Estimated by a model fitted to DFT

With ML-estimated HSE06, we obtain for a complex of La in place of one Hf atom and a N interstitial in monoclinic HfO2 (P21/c) a pair binding energy at total charge -1 of 0.46 eV.
With ML-HSE06, we obtain for the nearest-neighbour configuration of one Cl atom in place of a host C atom and Al on the C sublattice in 4H-SiC (remark: shallow levels aren't counted) a transition level above valence band (+3/+2) of 0.18 eV.